Rough figures, taken from calculations and perturbed at random

Crystal	Space group	Case	Functional	Remark	Result
hexagonal La₂O₃	-	silicon–zirconium complex (Si(La)–Zr(La))	approximate hybrid DFT (HSE06)	the host may rearrange around Si_La–Zr_La(0)	binding energy for Si(La)¹⁻ + Zr(La)¹⁺ -> (Si(La)–Zr(La))⁰ (positive = bound) 0.9 eV
4H-SiC	-	nitrogen–oxygen complex (Nᵢ–Oᵢ)	approximate hybrid DFT (HSE06)	N_i–O_i can rearrange into a lower defect; the host may rearrange around N_i–O_i(+1); N_i can rearrange into a lower defect	binding energy for E_F = E_v + E_g/2 (positive = bound) 1.41 eV
zinc-blende SiGe	-	arsenic–phosphorus complex (As(Si)–P(Ge)), ordered alloy structure	approximate hybrid DFT (HSE06)	As_Si–P_Ge can rearrange into a lower defect	donor level (1+/0) above E_v 0.36 eV
fluorite-type CaF₂	-	cobalt diffusing interstitially, doubly positive, unpaired electrons: 3	approximate DFT (r2SCAN)	By the program's test, r2SCAN's top is a crossing of two electronic states, and not a smooth saddle	migration energy (E_m) for three-dimensional transport 2.39 eV
monoclinic HfO₂	-	migration of the C(O)–V(O) pair, net charge 0	approximate hybrid DFT (HSE06)	-	migration barrier E_m in the [0 1 0] direction 2.39 eV
orthorhombic Si₂N₂O	-	germanium diffusing interstitially, net charge 0	approximate hybrid DFT (HSE06)	-	migration barrier E_m in the [0 0 1] direction 0.97 eV
TiN	Fm-3m	Ru migration by the vacancy mechanism, rock-salt, on Ti's site, paired with a vacancy of Ti	approximate DFT (r2SCAN)	The lowest form has the vacancy as far from the guest as the definition allows, so they may repel, and be kept together only by the definition	migration energy (E_m) for three-dimensional transport 3.49 eV
α-quartz SiO₂	P3₂21, No. 154	carbon–nitrogen complex (C(O)–N(O))	approximate hybrid DFT (HSE06)	C_O–N_O(-1) has rearranged away from the named sites; C_O–N_O(-1) may not be converged	acceptor level (0/1−) above E_v 5.13 eV
Si	-	gold–selenium complex (Au(Si)–Se(Si))	approximate hybrid DFT (HSE06)	-	binding energy for p-type limit, E_F = E_v (positive = bound) 0.58 eV
ZrSiO4	I41/amd	F on O's site next to N on O's site	approximate hybrid DFT (HSE06)	-	donor level (1+/0) above E_v 2.28 eV
AlN	-	carbon–germanium complex (C(N)–Ge(Al))	approximate hybrid DFT (HSE06)	-	binding energy for neutral defects (positive = bound) 5.55 eV
HfSiO4	I41/amd	La on Hf's site next to Ti on Hf's site	approximate hybrid DFT (HSE06)	-	double acceptor level (1−/2−) above E_v 4.07 eV
GaN	-	beryllium–indium complex (Be(Ga)–In(Ga))	approximate hybrid DFT (HSE06)	-	binding energy for Be(Ga)⁰ + In(Ga)⁰ -> (Be(Ga)–In(Ga))⁰ (positive = bound) 0.42 eV
zinc-blende AlAs	F-43m	vacancy of As next to interstitial H	approximate hybrid DFT (HSE06)	-	acceptor level (0/1−) above E_v 1.94 eV
cubic diamond (C)	-	arsenic–carbon complex (As(C)–Cᵢ)	approximate hybrid DFT (HSE06)	-	binding energy for As(C)¹⁺ + Cᵢ¹⁻ -> (As(C)–Cᵢ)⁰ (positive = bound) 4.25 eV
monoclinic ZrO₂	-	aluminum–carbon complex (Al(Zr)–C(O))	approximate hybrid DFT (HSE06)	-	binding energy for E_F = E_v + E_g/2 (positive = bound) 2.94 eV
Ge	-	gallium–nitrogen complex (Ga(Ge)–N(Ge))	approximate hybrid DFT (HSE06)	-	binding energy for Ga(Ge)¹⁻ + N(Ge)¹⁺ -> (Ga(Ge)–N(Ge))⁰ (positive = bound) 0.83 eV
bixbyite In₂O₃	-	hafnium–hydrogen complex (Hf(In)–Hᵢ)	approximate hybrid DFT (HSE06)	-	binding energy for neutral defects (positive = bound) -0.01 eV
hcp Co	-	migration of the Ag(Co)–V(Co) pair	approximate DFT (r2SCAN)	-	migration energy in the (0 0 1) plane 0.79 eV
InGaZnO4	P2/m	Sn on Ga's site next to a vacancy of In, an ordered alloy	approximate hybrid DFT (HSE06)	Sn_Ga–v_In(+2) can rearrange into a lower defect; the host may rearrange around Sn_Ga–v_In(+2); a lower state of Sn_Ga–v_In(+2) may be missing; the host may rearrange around Sn_Ga–v_In(+1); Sn_Ga–v_In can rearrange into a lower defect	double donor level (2+/1+) above E_v 0.7 eV
alpha-Al₂O₃	R3̄c, No. 167	carbon–zirconium complex (C(O)–Zr(Al))	approximate hybrid DFT (HSE06)	-	binding energy for neutral defects (positive = bound) 3.85 eV
β-Si₃N₄	-	hafnium–vacancy complex (Hf(Si)–V(N))	approximate hybrid DFT (HSE06)	-	donor level (1+/0) above E_v 2.35 eV
hexagonal BN	-	beryllium–oxygen complex (Be(B)–O(N))	approximate hybrid DFT (HSE06)	-	binding energy for neutral defects (positive = bound) 6.54 eV
rhombohedral LaAlO₃	-	cobalt diffusing interstitially, net charge 0, unpaired electrons: 1	approximate DFT (r2SCAN)	-	migration energy (E_m) for three-dimensional transport 1.31 eV